# Approximate values from a learned model for materials that may not exist

formula  space group  case  functional  ionization energy [eV]
KLaTeS  R3m  (0001) facet, from the bulk band edges  ML-HSE06  2.3